Machine-learning estimates for known or invented materials (not calculations):

Crystal  Functional  Remark  Tensile modulus [GPa]
non-crystalline Fe0.72B0.17Nb0.11  ML-r2SCAN  a learned potential made the glass; the modulus is about 15% above a fully relaxed glass's  162
Si0.59Zr0.32Sr0.06P0.03O1.96 glass  ML-r2SCAN+rVV10  a learned potential made the glass  74
Bi0.54Al0.46O1.5 glass  ML-r2SCAN+rVV10  a learned potential made the glass  69
Sn0.66In0.14W0.11Zn0.09O1.95 glass  ML-r2SCAN+rVV10  a learned potential made the glass  113